The numbers that follow are not calculations or measurements: all are machine-learned estimates of what the specified method would give. Some random noise has been added.

At the ML-estimated hybrid DFT (HSE06) level, the pairing energy (neutral defects, energy cost of separating the pair) for the cobalt–carbon complex (Co<sub>i</sub>–C<sub>i</sub>) in o-hafnium(IV) oxide (No. 29) is 3.6 eV.
Within the ML-estimated DFT (r2SCAN) approximation, the interfacial segregation energy for an interface between amorphous Hf0.7Ga0.3O1.85 and SiGe3(001) containing Cl at an interstitial site (remark: an idealized interface; a learned potential made the glass) takes the value -3.3 eV.
Entry for N on O's site next to interstitial vanadium in MgO (Fm-3m): ML-estimated hybrid DFT (HSE06) association energy (neutral pair from neutral constituents, > 0 is attractive) = 5.2 eV.
For the interstitial trapping energy (energy before capture minus energy after, neutral charge states throughout) for a single Cl interstitial trapped by the vacancy-centred SbV cluster in diamond-cubic germanium (Fd-3m, No. 227), the ML-estimated hybrid DFT (HSE06) value is 2.2 eV.
ML-estimated DFT (r2SCAN) energy of segregation (dopant at the optimal interface site minus dopant in the semiconductor) for interstitial N in the interfacial region of Pd2Ga/Si(110) (remark: an idealized interface): -1.37 eV.
The ML-estimated r2SCAN+rVV10 functional places the separation energy per unit area (after relaxation, impurity kept on the side that minimizes the energy) for Pd(111) deposited over N impurities at 7.4e14 cm⁻² on MoO2(-101) (tugarinovite type) (remark: this method has passed no lab check, and failed one on pairs that react) at 1.21 J/m².
The ML-estimated hybrid DFT (HSE06) data give the binding energy E<sub>b</sub> for neutral pair from neutral constituents (positive = bound) for interstitial Fe next to interstitial Zn in ZrSiO4 (I41/amd) as -0.6 eV.
Note that the ML-estimated r2SCAN+rVV10 interfacial work of separation for In(101) on B-terminated TaB2(0001) (aluminium diboride type) with an amount of Mn equivalent to 0.88 ML between them (remark: this method has passed no lab check, and failed one on pairs that react) is 3.03 J/m².
